Output of a DFT surrogate for known or invented materials

compound  symmetry  functional  result
PtIr$_{4}$  #87  ML-r2SCAN+rVV10  maximum local moment m$_{max}$ 0.336 Bohr magnetons
Pd$_{13}$Ga$_{5}$  #12  ML-r2SCAN  stiffness matrix element C$_{12}$ 142 GPa